Estimates for ideal, clean interfaces

Formula	Method	Remark	Work of separation [J/m²]
Li(111) on LiZnN(110)	estimated r2SCAN+rVV10	this method failed a lab check: work of separation	1.3
Ca(001) on SrHfO3(001) (orthorhombic perovskite structure)	estimated r2SCAN+rVV10	this method failed a lab check: a work of adhesion's change between two substrates	1.2
Co2FeAl(111) on Fe3Al2Si4(010)	estimated r2SCAN+rVV10	-	4.7
Si3N4(0001) (β-silicon nitride structure)–Ca(111) interface	estimated r2SCAN+rVV10	this method failed its lab check	2.4
TiN(100) on TiO(20-1)	estimated r2SCAN+rVV10	-	3.4
Nb(100) on NbSi2(10-10)	estimated r2SCAN+rVV10	-	4.8
Ni3Sn4(20-1) on AuSn(10-11)	estimated r2SCAN+rVV10	-	1.8
Ru(10-11) on V(110)	estimated r2SCAN+rVV10	-	6.1
Th3N4(0001) on LaCuO2(11-20)	estimated r2SCAN+rVV10	-	1
Ni2Si(100) on NiGe(001)	estimated r2SCAN+rVV10	-	3.1
Al(001) on In2O3(0001) (corundum structure)	estimated r2SCAN+rVV10	this method failed a lab check: a work of adhesion's change between two substrates	2.4
CaBr2(100) on YTaO4(11-1)	estimated r2SCAN+rVV10	-	0.5
MnAs(10-10) on TaIr3(110)	estimated r2SCAN+rVV10	-	3.7
TaN(11-20) [P-62m] on CaHBr(001)	estimated r2SCAN+rVV10	this method failed a lab check: work of separation	0.3
Pr2O2Te(101) on TlInSe2(100)	estimated r2SCAN+rVV10	-	0.4
Nb(110) on RbDyO2(10-14)	estimated r2SCAN+rVV10	this method failed a lab check: work of separation	1.4
LaZn5(10-10) on SrAg5(11-21)	estimated r2SCAN+rVV10	-	2
TaN-terminated TaN(10−11) (tungsten carbide structure)–Mo(110) interface	estimated r2SCAN+rVV10	this method has passed no lab check, and failed one on pairs that react	4.4
Pt2B(0001) on K2S(111)	estimated r2SCAN+rVV10	this method failed a lab check: work of separation	0.5
HfSi2(021) on FeAl6(001)	estimated r2SCAN+rVV10	-	2.5
Pm-3m YAg(100) on P4/mbm YB4(001)	estimated r2SCAN+rVV10	-	5.8
P63mc AlN(10-10) on Imma BaPbO3(110)	estimated r2SCAN+rVV10	-	2.1
W5Si3(101) on PtF4(010)	estimated r2SCAN+rVV10	this method failed a lab check: work of separation	4.5
Pd3S(111) on ScGe(010)	estimated r2SCAN+rVV10	-	3.2